Predictions of a model fitted to DFT for known or invented materials:

Calculations on Mg6ZrSn (space group P3m1) with ML-DFT-r2SCAN yield a largest principal plasma frequency of 3.81 eV.
With ML-DFT-r2SCAN, we obtain for Zn3SiO4F2 (space group Pnma) (300 K) a lattice thermal conductivity at a grain size of 100 nm of 2.74 W/(m K).
Calculations on Se26H26N2O3S (space group P1) with ML-r²SCAN+rVV10 yield an energy distance from the lowest conduction band to the next of 0.23 eV.
Calculations on Pt5In3 (space group Pbcm) with ML-DFT-r2SCAN yield a V/N of 17.2 Å^3/atom.